crystal & theory & remark & ideal work of separation (W_sep) [J/m2] \\
\hline
Pb(001) on CaCO3(10−14) (calcite structure) & ML-r2SCAN+rVV10 & this method failed a lab check & 0.30 \\
indium(101) deposited on barium tungstate (101) & ML-r2SCAN+rVV10 & this method failed a lab check & 0.40 \\
tantalum(110) deposited on vanadium nitride (001) & ML-r2SCAN+rVV10 & this method failed a lab check & 3.19 \\
scandium trialuminide (111) deposited on Sn-terminated zirconium tin carbide (0001) & ML-r2SCAN+rVV10 & this method failed a lab check & 2.05 \\
TiN(001) on Li-ended LiAlO2(101) (γ-LiAlO2 structure) & ML-r2SCAN+rVV10 & this method failed a lab check & 1.07 \\
V(110) on TiSi2(001) (C49 structure) & ML-r2SCAN+rVV10 & this method failed a lab check & 4.57 \\
palladium(111) deposited on B-terminated aluminum diboride (0001) & ML-r2SCAN+rVV10 & this method failed a lab check & 4.11 \\
indium(101) deposited on Sn-terminated zirconium tin carbide (0001) & ML-r2SCAN+rVV10 & this method failed a lab check & 1.48 \\